Please note that all values here are machine-learned estimates of the indicated method's results, not actual calculations or measurements. Some random noise has been added.

According to surrogate r²SCAN, the interface segregation energy for the Be_Ge substitutional defect at the Ge(001) face beneath a layer of NbIr3 (remark: an idealized interface) equals -1.20 eV.
When substitutional beryllium on the Si site at the buried interface of Hf3Si2-covered Si(111) (remark: an idealized interface) is treated with surrogate r²SCAN, the bulk-to-interface segregation energy is -1.47 eV.
Next is interstitial gold located at the Si(111)/LaH2 boundary (remark: an idealized interface), where surrogate r²SCAN puts the segregation energy (energy change on moving the dopant from inside the semiconductor to its most stable interface site) at -1.6 eV.
The surrogate r²SCAN prediction for the dopant segregation energy (positive if the dopant prefers the semiconductor interior to every interface site) of the C_Si substitutional defect at the interface of a-Hf0.5Zr0.5O1.45N0.36 on Si(001) (remark: an idealized interface; a learned potential made the glass) is -0.87 eV.
Next is an extra sulfur atom between lattice sites at the plane of contact between Zr5Pb3 (relaxed from COD 1522609) and Si(001) (remark: an idealized interface), where surrogate r²SCAN puts the dopant segregation energy (positive if the dopant prefers the semiconductor interior to every interface site) at -3.5 eV.
For an interface between Mo3Ge and Si(110) containing an interstitial scandium atom (remark: an idealized interface), we find the surrogate r²SCAN segregation energy (best interface site versus semiconductor bulk, negative values favour pile-up) to be about -2.70 eV.
Note that the surrogate r²SCAN dopant segregation energy (best interface site relative to the semiconductor interior, negative if the interface is preferred) for one tantalum atom in an interstitial position in the interfacial region of Nb3Au (relaxed from COD 1510254)/SiGe(001) (remark: an idealized interface) is about -2.7 eV.
The surrogate r²SCAN result for the minimum segregation energy (interface minus semiconductor interior, at the most favourable site) of phosphorus on the Si sublattice located at the Si(001)/Pd2B boundary (remark: an idealized interface) is about -0.5 eV.
Note on iron at an interstitial site at the interface of a-Ba0.8La0.2O1.1 on Si(001) (remark: an idealized interface; a learned potential made the glass): interface segregation energy (referenced to the dopant inside the semiconductor, negative if the best interface site attracts it) with surrogate r²SCAN is about 0.6 eV.
